Estimates from a network trained on simulations for possibly hypothetical materials:

Within ML-r²SCAN+rVV10, Zr₂TiS₆ in C2/m, No. 12 (at 300 K) is found to have an isotopically pure lattice thermal conductivity of 4.5 W/(m K). Au dissolved in Al at 450 K was studied in ML-r2SCAN, where its free energy of segregation to grain boundaries equals -0.46 eV.